compound	theory	remark	predicted Tauc bandgap E_g [eV]
a-Ga18Sb29Te53	ML-r²SCAN with HSE06's shift	a learned potential made the glass; this method failed a lab check	0.69
amorphous Hf80Lu13La4Ta3 oxide	ML-r²SCAN with HSE06's shift	a learned potential made the glass; this method failed a lab check	5.37
a-As5S70Si25	ML-r²SCAN with HSE06's shift	a learned potential made the glass; this method failed a lab check	2.87
a-Si0.53K0.33P0.09B0.05O1.525	ML-r²SCAN with HSE06's shift	a learned potential made the glass; this method failed a lab check	6.38
amorphous Al70Ti12Mo11Sr7 oxide	ML-r²SCAN with HSE06's shift	a learned potential made the glass; this method failed a lab check	4.15
a-Al0.77Hf0.19Ta0.04O1.635	ML-r²SCAN with HSE06's shift	a learned potential made the glass; this method failed a lab check	5.52
amorphous Sb32Ni26Ta42	ML-r²SCAN with HSE06's shift	a learned potential made the glass; this method failed a lab check	2.39
amorphous Hf70La18Ta12 oxynitride with 34% N	ML-r²SCAN with HSE06's shift	a learned potential made the glass; this method failed a lab check	3.50